According to ML-r2SCAN with hybrid band edges, amorphous Ga0.7Ge0.3O1.35 on SiGe3 (remark: a learned potential made the glass; this method failed a lab check) has a band offset CBM(Ga0.7Ge0.3O1.35) − CBM(SiGe3) of 0.12 eV. At the ML-r2SCAN with hybrid band edges level, the GaN/a-Si0.7In0.3O1.85 interface (remark: a learned potential made the glass; this method failed a lab check) shows a band offset CBM(Si0.7In0.3O1.85) − CBM(GaN) of 1.16 eV. At the ML-r2SCAN with hybrid band edges level, the GaN/a-Zr0.8Y0.2O1.9 interface (remark: a learned potential made the glass; this method failed a lab check) shows a band offset CBM(Zr0.8Y0.2O1.9) − CBM(GaN) of 1.37 eV. At the ML-r2SCAN with hybrid band edges level, amorphous Sc0.7Ca0.3O1.35 on GaP (remark: a learned potential made the glass; this method failed a lab check) shows a band offset CBM(Sc0.7Ca0.3O1.35) − CBM(GaP) of 1.39 eV. According to ML-r2SCAN with hybrid band edges, the GaN/a-In0.8Si0.2O0.64N0.64 interface (remark: a learned potential made the glass; this method failed a lab check) has a band offset CBM(In0.8Si0.2O0.64N0.64) − CBM(GaN) of -1.06 eV. According to ML-r2SCAN with hybrid band edges, the 4H-SiC/a-Sc0.5Si0.5O1.07N0.46 interface (remark: a learned potential made the glass; this method failed a lab check) has a band offset CBM(Sc0.5Si0.5O1.07N0.46) − CBM(4H-SiC) of 1.31 eV. According to ML-r2SCAN with hybrid band edges, the InGaAs2/a-Y0.8In0.2O1.5 interface (remark: a learned potential made the glass; this method failed a lab check) has a band offset CBM(Y0.8In0.2O1.5) − CBM(InGaAs2) of 1.77 eV. According to ML-r2SCAN with hybrid band edges, the 3C-SiC/a-Mg0.9La0.1O0.64N0.27 interface (remark: a learned potential made the glass; this method failed a lab check) has a band offset CBM(Mg0.9La0.1O0.64N0.27) − CBM(3C-SiC) of 1.22 eV. At the ML-r2SCAN with hybrid band edges level, amorphous Ge0.6Si0.4O2 on Si (remark: a learned potential made the glass; this method failed a lab check) shows a band offset CBM(Ge0.6Si0.4O2) − CBM(Si) of 1.52 eV. According to ML-r2SCAN with hybrid band edges, the monolayer MoS2/a-Si0.6Be0.4O1.16N0.29 interface (remark: a learned potential made the glass; this method failed a lab check) has a band offset CBM(Si0.6Be0.4O1.16N0.29) − CBM(MoS2) of 2.91 eV. At the ML-r2SCAN with hybrid band edges level, the monolayer MoS2/a-Ho0.7Hf0.3O1.65 interface (remark: a learned potential made the glass; this method failed a lab check; 4f levels left out) shows a band offset CBM(Ho0.7Hf0.3O1.65) − CBM(MoS2) of 3.28 eV. According to ML-r2SCAN with hybrid band edges, the GaN/a-PrO1.29N0.14 interface (remark: a learned potential made the glass; this method failed a lab check; 4f levels left out) has a band offset CBM(Pr1O1.29N0.14) − CBM(GaN) of 1.05 eV. At the ML-r2SCAN with hybrid band edges level, the Ga2AsP/a-Sc0.7Y0.3O1.5 interface (remark: a learned potential made the glass; this method failed a lab check) shows a band offset CBM(Sc0.7Y0.3O1.5) − CBM(Ga2AsP) of 1.55 eV. According to ML-r2SCAN with hybrid band edges, the 4H-SiC/a-Ga0.9Nb0.1O1.6 interface (remark: a learned potential made the glass; this method failed a lab check) has a band offset CBM(Ga0.9Nb0.1O1.6) − CBM(4H-SiC) of -0.67 eV. At the ML-r2SCAN with hybrid band edges level, the GaN/a-Dy0.9Zn0.1O1.45 interface (remark: a learned potential made the glass; this method failed a lab check; 4f levels left out) shows a band offset CBM(Dy0.9Zn0.1O1.45) − CBM(GaN) of 1.09 eV. According to ML-r2SCAN with hybrid band edges, the InGaAs2/a-HfO1.71N0.19 interface (remark: a learned potential made the glass; this method failed a lab check) has a band offset CBM(Hf1O1.71N0.19) − CBM(InGaAs2) of 2.64 eV.